Ba6GeO2 [C2/m]; ML-r2SCAN+rVV10; E_f -1.42 eV/atom
ordered FeTe₁.₅Se₀.₅ (010) surface [No. 4]; ML-r2SCAN meta-GGA; surface energy σ 0.49 J/m²
Na₄PuO₅ (110) surface [No. 87]; ML-r2SCAN+U; valence band maximum below the vacuum level 4.10 eV
MnTe₂O₅F₂ [No. 67]; ML-HSE06+D3; E_f -1.54 eV/atom